crystal & symmetry & method & remark & result \\
\hline
amorphous As7Te84S9 & - & ML-r2SCAN with HSE06's shift & a learned potential made the glass; this method failed a lab check & predicted Tauc gap 0.52 eV \\
Al$_4$YGa & Fm$\bar{3}$m, #225 & ML-r²SCAN & - & bulk modulus 81 GPa \\
RuNi$_2$(010) surface & C2/m, #12 & ML-r²SCAN & - & work function 4.79 eV \\
WSi$_2$(110)/1L-α-In$_2$Se$_3$ (tetrahedral In down) junction & - & ML-r2SCAN+rVV10 & - & unrelaxed work of separation 1.67 J/m² \\